| formula | space group | functional | splitting of the top two valence bands [eV] |
|---|---|---|---|
| Sn17H21NO | No. 2 | ML-r²SCAN+rVV10 | 0.075 |
| YGaGe2O7 | No. 14 | ML-DFT (r2SCAN) | 0.002 |
| K2BeTa2O7 | No. 139 | ML-DFT (r2SCAN) | 0.002 |
| NaGe3SbTe5 | No. 8 | ML-r²SCAN+rVV10 | 0.292 |
| Ca4Hf3TiO12 | No. 2 | ML-DFT (r2SCAN) | 0.002 |
| C6H8Br2N4 | C2/c | ML-r²SCAN+rVV10 | 0.001 |
| Cs4ZnH8Au | No. 136 | ML-r²SCAN+rVV10 | 0.476 |
| Sb(NH3)4(HZnO3)2 | No. 38 | ML-r²SCAN+rVV10 | 0.067 |
| FeZr6Cl14 | No. 64 | ML-r²SCAN+rVV10 | 0.000 |
| RbPaCl6 | R-3m | ML-r²SCAN+rVV10 | 0.090 |
| Sn3As4 | No. 121 | ML-r²SCAN+rVV10 | 0.006 |
| YBiCl6 | No. 38 | ML-DFT (r2SCAN) | 0.353 |
| MgAl2TiN4 | No. 7 | ML-DFT (r2SCAN) | 0.013 |
| MgS2O5 | Pbcn | ML-DFT (r2SCAN) | 0.011 |
| K2PtCl4 | No. 139 | ML-r²SCAN+rVV10 | 0.060 |
| MnC6N2H4Br2 | No. 4 | ML-DFT (r2SCAN) | 0.002 |